Surrogate-model predictions for possibly hypothetical materials.

When CsAs4F13 (I4/m) is calculated with ML-r2SCAN+rVV10, the gap slope with pressure is -37 meV/GPa.

When Co3Zn4Be12MnO20 (P312) is calculated with ML-hybrid DFT (HSE06), the estimated least direct gap is 3.27 eV.